Approximate values from a learned model for real and hypothetical materials (not simulated directly):

Antisite C on the B sublattice in orthorhombic MgB2C2 (#64) was studied in ML-r2SCAN with HSE06 band edges (remark: further charges may be stable), where its (1+/0) charge transition level above the VBM equals 1.62 eV.
Within ML-r2SCAN with HSE06 band edges, antisite Se on the Al sublattice in monoclinic Al2Ag2SeS3 (#5) (remark: further charges may be stable) is found to have a (1+/0) charge transition level above the VBM of 0.99 eV.
Within ML-r2SCAN+rVV10 with HSE06 band edges, a P interstitial in orthorhombic ordered CdAs0.5P0.5 (#19) (remark: further charges may be stable) is found to have a (1+/0) charge transition level above the VBM of 0.59 eV.
Within ML-HSE, Pb replacing Tl in rhombohedral In2TlLiSe4 (#166) (remark: further charges may be stable) is found to have a (1+/0) charge transition level above the VBM of 0.82 eV.